According to ML-r²SCAN+rVV10, NbN(10-10) [P-6m2] grown on Gd₂BiO₂(101) [I4/mmm], fit 4 (remark: this method failed a lab check) has a work of separation (WoS) of 1.35 J m-2.
At the ML-HSE06 with spin–orbit coupling level, GaAs0.1875Sb0.8125/Al0.0625Ga0.9375As0.5Sb0.5 on AlAs0.125Sb0.875(110) (remark: this method failed a lab check) shows a conduction-band offset (second layer minus the first layer) of -0.26 eV.
At the ML-r²SCAN level, Ba₂CuO₈P₂ (C2/m) shows an effective mass of electrons of 12.9 mₑ.
At the ML-r²SCAN and r²SCAN+rVV10 level, Cs3AsSe4 (R3c) shows an ε_inf of 3.90.
According to ML-r²SCAN, quasi-harmonic to first order, thallium(III) sulfide (Tl₂S₃) (P6₁) has a mean linear thermal expansion coefficient at 300 K from r2SCAN of 22.6 10⁻⁶/K.
According to ML-r²SCAN, the (101) surface of NbFeB2 (Pnma) has a work function Φ of 3.93 eV.
At the ML-r²SCAN+rVV10 with HSE06 band edges level, Cr(110) on BaWO4(001) (scheelite structure) shows an electron injection barrier of 1.50 eV.
At the ML-r²SCAN level, B₂CaCl₄H₄ (P2₁/c) shows an effective mass of electrons of 2.05 mₑ.
According to ML-DD-RSH-CAM, the Hᵢ defect in Bi₂SeTe₂ (R-3m) (remark: further charges may be stable) has a (+/0) charge transition level above the VBM of 0.62 eV.
At the ML-r²SCAN+rVV10 level, CdN₂Zr (P6₃/mmc) shows a formation energy from the elements of -0.93 eV per atom.
According to ML-r²SCAN, Be₃ScTi₂ (P6₃/mmc) has a bulk modulus B of 105 GPa.
According to ML-r²SCAN, CaTe4Ag2 (I4/mmm) has a ħω_p of 4.82 eV.
According to ML-r²SCAN, FMnSbSr (P4/nmm) (remark: without LO-TO splitting) has a maximum zone-center phonon frequency (no LO-TO splitting) of 263 cm^-1.
At the ML-r²SCAN+rVV10 with HSE06 band edges level, I-42d AgInSe2(101) on I-42d CuGaS2(101), fit 2 shows a valence-band offset (film minus the substrate) of 0.04 eV.
According to ML-r²SCAN+U, NiSeO4 (Pnma) has an average linear thermal expansion coefficient at 300 K of 12.0 10⁻⁶/K.
At the ML-r²SCAN with HSE06 band edges level, the Ti₃SiC₂/H-terminated diamond(110) interface (remark: this method failed a lab check) shows an electron injection barrier of 4.91 eV.
At the ML-HSE06 level, the In_{Ge} defect in BeGe₂ (C2/c) (remark: further charges may be stable) shows a (0/-) charge transition level above the VBM of 0.01 eV.
At the ML-r²SCAN+rVV10 with HSE06 band edges level, R-3 Y6WO12(11-20) on C2/c BiVO4(010) shows a valence-band offset (film minus the substrate) of 0.47 eV.
According to ML-r²SCAN with HSE06's shift, amorphous Te32O68 (remark: a learned potential made the glass; this method failed a lab check) has a predicted optical gap E_opt from Tauc extrapolation of 3.27 eV.
At the ML-r²SCAN level, Na7CN2 (P4/mmm) shows a ħω_p of 3.86 eV.
According to ML-r²SCAN+rVV10 and HSE06, Br₂Fe₂I₅La₄S₄Tl (I4/m) has an ε_inf of 5.57.
At the ML-r²SCAN+rVV10 with HSE06 band edges level, SnO monolayer in contact with NbN(100) (remark: this method failed a lab check) shows an electron injection barrier of 1.36 eV.
According to ML-r²SCAN+rVV10 with HSE06 band edges, P-4m2 HgCdTe2(001) [zincblende (100)] on Fm-3m Mg2Sn(111) has a valence-band offset (film minus the substrate) of -0.99 eV.
At the ML-r²SCAN+rVV10 level, Te in dilute solid solution in antimony (Sb) (R-3m) shows a ΔH_sol (elemental solute reference) of -0.04 eV.
At the ML-HSE06 level, ordered K₁.₅Li₀.₅SeO₄ (P-3m1) shows an ε_inf of 2.46.
According to ML-r²SCAN+rVV10, Sn3Bi3Sb (P-1) has a bulk modulus B of 46.8 GPa.
According to ML-r²SCAN with HSE06 band edges, the Cl_{O} defect in strontium tungstate (SrWO₄) (I4₁/a) (remark: further charges may be stable) has a (+/0) charge transition level above the VBM of 3.91 eV.
At the ML-HSE06 level, the (010) surface of CaZnO2 (Pmc21) (from the bulk band edges) shows an IP of 5.75 eV.
At the ML-r²SCAN level, Y6Sc3Co3Sn2B8 (P-31m) shows a shear modulus μ of 64 GPa.
At the ML-r²SCAN level, Cs2Pd3O4 (Immm) shows an ε_inf of 5.59.
According to ML-r²SCAN, quasi-harmonic to first order, CaGa₂Ge₂Sr₂ (Immm) has a mean linear thermal expansion coefficient at 300 K from r2SCAN of 15.5 10⁻⁶/K.
At the ML-r²SCAN+rVV10 with HSE06 band edges level, Co₂MnSn(110) [Fm-3m] on top of MoO₃(100) [Pnma] (remark: this method failed a lab check) shows an electron injection barrier of 0.25 eV.